# Estimates from a network trained on simulations for possibly hypothetical materials (not simulated directly)

At the ML-DFT-r2SCAN level, the (3 0 1) surface plane of NiO₆Ti₂ [P4₂/mnm] shows an ionisation energy of 7.18 eV.

According to ML-r²SCAN+rVV10, Fm-3m Pb(111) on Ibam Ba2ZnAs2(010) (remark: this method failed a lab check) has a work of separation of 0.69 J/m^2.

At the ML-r²SCAN and r²SCAN+rVV10 level, NpRbS₃Zn [P-4] shows a high-frequency dielectric constant ε∞ of 5.30.

According to ML-DFT-r2SCAN, the (1 0 2) surface plane of Ga₃GeRu₄ [Pmmm] has a DFT-r2SCAN adsorption energy of atomic hydrogen of -0.59 eV.

According to ML-DFT-r2SCAN, largely disordered AgPb on amorphous SiO2 (remark: a learned potential made the glass) has a rigid work of separation of 0.07 J/m^2.

According to ML-r²SCAN+rVV10 with HSE06 band edges, the Y₂O₃(110)/Bi(0001) interface has an n-SBH of 3.09 eV.

According to ML-DFT-r2SCAN, the (10-10) surface of Hf3SnC2 [P63/mmc] has an electron work function of 3.61 eV.

At the ML-r²SCAN+rVV10 level, the Ni₂Si(210)/Sr(001) interface (remark: this method failed a lab check) shows a work of separation of 2.08 J/m^2.

At the ML-DFT-r2SCAN level, Ru₃Ti in contact with a-HfSiO₄ (remark: a learned potential made the glass) shows a rigid work of separation of 1.69 J/m^2.

At the ML model of a dielectric-dependent hybrid+SOC level, a CaZrO₃/K₀.₅Na₀.₅Ta₀.₂₅Nb₀.₇₅O₃ heterostructure, pseudomorphic on NaSbO₃(001) (remark: this method failed a lab check) shows a valence band offset Ev(first layer) − Ev(second layer) of -0.20 eV.

At the ML-DFT-r2SCAN level, the point defect V_Se (q = 0) in Se₂SnY₃ [C2/c] (Se-rich) shows an energy of formation of 4.74 eV.

At the ML-DFT-r2SCAN level, BaCs₂O₄Si [Cmce] shows a r2SCAN-BTE orientationally averaged lattice thermal conductivity at 300 K in the isotopically pure limit of 0.85 W/(m·K).

At the ML-DFT-HSE06 level, Ta on Zr's site in BaZrO3 [Pm-3m] (remark: further charges may be stable) shows a donor level (+1/0) above Ev of 4.31 eV.

At the ML-DFT-r2SCAN level, the (1 0 0) surface plane of CRh₃Th [Pm-3m] shows an electron work function of 3.61 eV.

At the ML-DFT-HSE06 level, Ag₂AtCs₃LaO₁₀V [C2/m] shows an estimated electronic band gap of 1.99 eV.

According to ML-r²SCAN+rVV10, amorphous Ga61In30Sn9 oxide (remark: a learned potential made the glass) has a mass density of 5.95 g/cm³.

According to ML-DFT-r2SCAN, RbBaScMoO6 [Pmn21] (remark: without LO-TO splitting) has a highest Γ-point phonon frequency of 843 cm⁻¹.

At the ML-r²SCAN on a learned potential's paths level, molybdenum vacancy (V_Mo) diffusion in CrMo [Fd-3m] (path: the easiest) shows an Em of 1.56 eV.

At the ML-r²SCAN+rVV10 level, Y3P2Te [P-3m1] shows a B0 of 83 GPa.

At the ML-r²SCAN+rVV10 level, CuZn(110) on Mo2C(110) (ζ-Fe2N structure) (remark: this method failed a lab check) shows a work of separation of 3.30 J/m^2.

According to ML-DFT-r2SCAN, the (1 0 0) surface plane of Al₇Ca₂Pd [P-4m2] has a specific surface energy of 1.02 J/m^2.

According to ML-DFT-r2SCAN, Bi₂Ga₃NdO₁₃Th₂ [Ima2] has a modulus of rigidity of 74 GPa.

At the ML-HSE06+SOC level, an InGaSb (In content 31.25%)/In₀.₂₅Al₀.₀₆₂₅Ga₀.₆₈₇₅Sb heterostructure, pseudomorphic on InP(001) (remark: this method failed a lab check) shows a valence band offset Ev(first layer) − Ev(second layer) of 0.05 eV.

According to ML-r²SCAN0, Ge₄K₂O₉ [P6₃/m] has a high-frequency dielectric constant ε∞ of 2.74.

According to ML-HSE06 on a learned potential's paths, Znᵢ migration in Se₄Te₇Y₂Zn₈ [Pmmn] (ion charge: 2, path: the easiest) has an Em of 0.66 eV.

At the ML-DD-RSH-CAM level, the point defect N_O in Ba₂O₆TiZr [Fm-3m] (remark: further charges may be stable) shows an acceptor level (0/−1) above Ev of 2.36 eV.

According to ML-r²SCAN+rVV10, KPdTe [C2/m] has a plasma energy of 3.14 eV.

At the ML-r²SCAN with HSE06 band edges level, the point defect S_Zn in Cd₂S₃Zn [Cmc2₁] (in the growth that favours it most) (remark: further charges may be stable) shows a ΔHf (EF = E_VBM + Eg/2) of 2.09 eV.

According to ML-r²SCAN+rVV10, bilayer WSe₂ (remark: this method failed a lab check) has a work of separation of 0.350 J/m^2.

According to ML-DFT-HSE06, Mg₃NdP₃ [P6₃/mmc] (remark: without LO-TO splitting) has a highest Γ-point phonon frequency of 404 cm⁻¹.

According to ML-r²SCAN+rVV10 with HSE06 band edges, the KBr(110)/Pb(001) interface has an n-SBH of 2.45 eV.

According to ML-r²SCAN+rVV10, NdNiTe₃ [P-43m] has an enthalpy of formation of -0.86 eV atom⁻¹.